Approximate values from a learned model for materials that may not exist.

With ML-DFT-r2SCAN, we obtain for a crystalline TiVN₂/a-HfO₂ gate stack (remark: a learned potential made the glass; this method failed a lab check) a Φm,eff of 3.88 eV.
With ML-r²SCAN, quasi-harmonic to first order, we obtain for orthorhombic tungsten technetium carbide WTc₈C (space group Pmn2₁) an average linear CTE at 300 K (r2SCAN) of 6.2 10⁻⁶/K.
With ML-DD-r²SCANH with spin-orbit coupling, we obtain for monoclinic Na₆O₂₄Si₆Ta₃Y (space group C2) a predicted E_gap of 7.51 eV.
Calculations on the orthorhombic CaZrO₃(001)/tetragonal NdSF(001) interface with ML-r²SCAN+rVV10 with HSE06 band edges (remark: 4f levels left out) yield a VBM of CaZrO₃ relative to NdSF of -1.59 eV.
With ML-DFT-r2SCAN, we obtain for a (101)-oriented orthorhombic niobium copper germanide NbCuGe surface (space group Pnma) a work function of 4.58 eV.
Calculations on rhombohedral Co-Ag compound Co₃Ag₄ (space group R3̄m) with ML-DFT-r2SCAN (remark: without LO-TO splitting) yield a highest-frequency Γ mode without LO–TO splitting of 248 cm-1.
Calculations on a (010)-oriented triclinic La₃O₂₄Pb₈Sb₄Y surface (space group P1̄) with ML-DFT-r2SCAN yield a surface energy of 0.71 J m⁻².
Calculations on a (110)-oriented cubic Mg-Ag-Cd compound MgAg₆Cd surface (space group Fm3̄m) with ML-DFT-r2SCAN yield a surface energy of 0.99 J m⁻².
With ML-DFT-r2SCAN, we obtain for tetragonal cesium technetium oxide CsTcO₄ (space group I4₁/a) (300 K) an isotopically pure lattice thermal conductivity of 0.67 W m⁻¹ K⁻¹.
Calculations on orthorhombic Ag-Zn-Ga compound Ag₃ZnGa₂ (space group Pmmn) with ML-DFT-r2SCAN yield an ωp of 6.79 eV.
With ML-r²SCAN+rVV10, we obtain for Bi(0001)/La-ended La₂SiO₅(010) (remark: this method failed a lab check) an interface separation energy of 0.37 J m⁻².
With ML-r²SCAN+rVV10, we obtain for rhombohedral BrMg₂Zn₇ (space group R3̄m) a formation energy from the elements of -0.16 eV per atom.